Machine-learning estimates for real and hypothetical materials (not simulated directly)

compound; symmetry; system; theory; remark; result
In4Mn2La2Te9Se2; I4/mmm, no. 139; -; ML-r2SCAN+rVV10; without LO-TO splitting; maximum zone-center phonon frequency (no LO-TO splitting) 208 cm⁻¹
rhodium monoarsenide on top of aluminum nitride (0001); -; -; ML-r2SCAN with HSE06 band edges; this method failed a lab check; n-type barrier height 2.35 eV
a-Sr0.6Ta0.4O1.6 deposited on gallium nitride; -; -; ML-r2SCAN with hybrid band edges; "a learned potential made the glass; this method failed a lab check"; conduction band offset (CBO, Sr0.6Ta0.4O1.6 relative to GaN) 1.82 eV
β-(Al0.375Ga0.625)2O3/β-Al1.25In0.25Ga0.5O3 heterojunction, pseudomorphic on β-AlIn0.25Ga0.75O3(−201); -; -; an ML model of a dielectric-dependent hybrid+SOC; this method failed a lab check; conduction band step from β-Al0.75Ga1.25O3 to β-Al1.25In0.25Ga0.5O3 0.20 eV
Pd2YSi; Pnma, no. 62; -; ML-DFT (r2SCAN); -; ρ(300 K) 66 μΩ cm
In2KCsI8; R-3, no. 148; -; ML-r2SCAN+rVV10; -; me* 0.71 m_e
film of nickel(001) on rutile-type tin dioxide (101); -; -; ML-r2SCAN+rVV10 with HSE06 band edges; -; n-type barrier height 0.01 eV
silica; P-3m1, no. 164; (0001) surface; ML-DFT (r2SCAN); -; VBM depth below vacuum 8.94 eV